Machine-learning estimates, not calculations

| Crystal | Space group | System | Functional | Remark | Result |
|---|---|---|---|---|---|
| monoclinic HfO2 | P21/c | W on Hf's site next to interstitial K | ML-predicted HSE06 | shallow levels aren't counted | (2+/3+) triple donor level below the conduction band 3.07 eV |
| diamond cubic silicon | - | gallium substitutional neighboring a selenium substitutional | ML-predicted HSE06 | shallow levels aren't counted | donor ionization energy (0/+) 0.17 eV |
| hexagonal lanthanum oxide | - | substitutional manganese impurity at the lanthanum site neighboring copper in an interstitial position | estimated HSE06 | shallow levels aren't counted | (+/2+) double donor level below the conduction band 3.37 eV |